Surrogate-model predictions

An extra Na atom between lattice sites and the N interstitial on neighbouring sites in 4H-SiC was studied in surrogate HSE06, where its binding energy in the neutral charge state equals 2.45 eV.

Within ML-predicted HSE06, a nearest-neighbor pair of substitutional zirconium on the hafnium sublattice and a Li_Hf substitution in monoclinic HfO2 is found to have an equilibrium binding energy at mid-gap of 0.09 eV.